Values estimated by a neural network for possibly hypothetical materials (not first-principles results).

[ML-HSE06] GaCo2V3O12 [P-1]: E_f = -1.98 eV per atom